Learned estimates of DFT results for possibly hypothetical materials:

Calculations on rhombohedral NaNpN2 (R-3) with ML-r2SCAN shifted to the HSE06 gap yield an onset of direct absorption at 10 per μm of 2.56 eV.
Calculations on tetragonal Ca3In2O5F2 (I4/mmm) with ML-r2SCAN yield a predicted gap slope with log volume of -4.78 eV.